Estimated by a model fitted to DFT

Compound; Case; Theory; Binding energy (positive if they attract) (Sn_Si(0) + K_i(+1) → Sn_Si–K_i(+1)) [eV]
low quartz (silicon(IV) oxide); Sn-K pair (Sn_Si–K_i); estimated HSE06 hybrid DFT; 0.22